Estimates for ideal, clean interfaces

Crystal & Theory & Remark & Work of separation [J/m²] \\
\hline
CuNbO$_{3}$ (110) [C2/m]/NaI (100) [Fm-3m] & ML-r²SCAN+rVV10 & - & 0.6 \\
Li(110) on Li3PO4(010) (lithiophosphate structure) & ML-r²SCAN+rVV10 & this method failed a lab check: a work of adhesion's change between two substrates & 0.7 \\
NbRh$_{3}$ (111) [Pm-3m]/KMgF$_{3}$ (110) [Pm-3m] & ML-r²SCAN+rVV10 & this method failed a lab check: work of separation & 0.7 \\
ZrRu (111) [Pm-3m]/CuTe (001) [Pmmn] & ML-r²SCAN+rVV10 & - & 2.3 \\
F-43m CdTe(110) on Pm-3m RbAu(110) & ML-r²SCAN+rVV10 & - & 0.6 \\
Ni$_{3}$C (10-14) [R-3c]/W$_{2}$B (101) [I4/mcm] & ML-r²SCAN+rVV10 & - & 5.7 \\
VNi$_{3}$ (101) [I4/mmm]/YP (100) [Fm-3m] & ML-r²SCAN+rVV10 & - & 2.9 \\
CuAu (101) on polar orthorhombic hafnia-structured HfO$_{2}$ (210) & ML-r²SCAN+rVV10 & this method failed a lab check: a work of adhesion's change between two substrates & 1 \\
TiH$_{2}$ (101) [I4/mmm]/LaMg$_{2}$ (111) [Fd-3m] & ML-r²SCAN+rVV10 & - & 1.8 \\
TaS$_{3}$ (10-2) [P2$_{1}$/m]/HfC (100) [Fm-3m] & ML-r²SCAN+rVV10 & - & 1 \\
MoGe$_{2}$ (101) [Pnma]/CdSe (10-10) [P6$_{3}$mc] & ML-r²SCAN+rVV10 & this method failed a lab check: work of separation & 1.1 \\
RbLuO$_{2}$ (0001) [R-3m]/OsSb$_{2}$ (110) [Pnnm] & ML-r²SCAN+rVV10 & - & 0.5 \\
TaGe$_{2}$ (10-11) [P6$_{2}$22]/BiVO$_{4}$ (010) [Pbcn] & ML-r²SCAN+rVV10 & this method failed a lab check: work of separation & 0.9 \\
LaPd$_{3}$ (110) [Pm-3m]/BaHfN$_{2}$ (001) [P4/nmm] & ML-r²SCAN+rVV10 & this method failed a lab check: work of separation & 1.6 \\
I4/m Zr5Te4(110) on Pm-3m ZrIr3(100) & ML-r²SCAN+rVV10 & - & 2.8 \\
Pd$_{2}$B (010) [Pnnm]/V$_{2}$AlC (0001) [P6$_{3}$/mmc] & ML-r²SCAN+rVV10 & - & 4.1 \\
TaN (10-10) [P-6m2]/HfN (100) [Fm-3m] & ML-r²SCAN+rVV10 & - & 2.5 \\
LaMg$_{3}$ (110) [Fm-3m]/AlNbO$_{4}$ (110) [C2/m] & ML-r²SCAN+rVV10 & this method failed a lab check: work of separation & 1.6 \\
P4/mmm MnPt(110) on P-3m1 TiTe2(0001) & ML-r²SCAN+rVV10 & - & 1.3 \\
Ba$_{3}$As$_{2}$O$_{8}$ (01-12) [R-3m]/PtO$_{2}$ (010) [Pnnm] & ML-r²SCAN+rVV10 & - & 1.1 \\
HfN (100) [Fm-3m]/Ba$_{2}$PbO$_{4}$ (001) [I4/mmm] & ML-r²SCAN+rVV10 & this method failed a lab check: work of separation & 3.2 \\
NbN (10-10) [P-6m2]/TaRu (101) [P4/mmm] & ML-r²SCAN+rVV10 & - & 3.5 \\
ThOS (001) [P4/nmm]/CaCl$_{2}$ (010) [Pnnm] & ML-r²SCAN+rVV10 & - & 0.7 \\
FeNi (100) [P4/mmm]/CaBr$_{2}$ (100) [Pnnm] & ML-r²SCAN+rVV10 & this method failed a lab check: work of separation & 0.6 \\